Approximate values: calculated results with some random noise added.

Approximate r²SCAN with HSE06 band edges puts the n-type SBH for ZnO(0001) covered by ZrCr2 (remark: this method failed its lab check) at about -1.5 eV.
[approximate r²SCAN+rVV10 with HSE06 band edges] The n-type SBH for the TaS2(0001)/Cu2O(111) interface (remark: this method failed a lab check: a barrier's change between two metals on one substrate) is about 1.27 eV.
Evaluating the n-type SBH for I4/mmm Pt2Si(112) on Fd-3m Y2Ti2O7(110) (remark: this method failed a lab check: a barrier's change between two metals on one substrate) with approximate r²SCAN+rVV10 with HSE06 band edges gives about 0.3 eV.
The short answer is that the approximate r²SCAN+rVV10 with HSE06 band edges n-type SBH for the hexagonal NbN(10-10)/SiC(110) (F-43m) interface (remark: this method failed a lab check: a barrier's change between two metals on one substrate) is about 0.75 eV.
The approximate r²SCAN+rVV10 with HSE06 band edges result for the n-type SBH of P63/mmc Zr(10-10) on I4/m Ga2Te5(100) (remark: this method failed a lab check: a barrier's change between two metals on one substrate) is about 0.9 eV.
With exchange and correlation described by approximate r²SCAN with HSE06 band edges, the n-type SBH for O-terminated diamond(001) covered by Hf2Si (remark: this method failed its lab check) is about 3.26 eV.
Applied to Ge(110) covered by V5Si3, approximate r²SCAN with HSE06 band edges gives the n-type SBH as about 0.2 eV.
Entry for CdSe(000-1) covered by HfNi2Ga (remark: this method failed its lab check): approximate r²SCAN with HSE06 band edges n-type SBH = -0.29 eV.
If approximate r²SCAN with HSE06 band edges is used for diamond(001) covered by WB2 (remark: this method failed its lab check), the resulting n-type SBH is 4.61 eV.
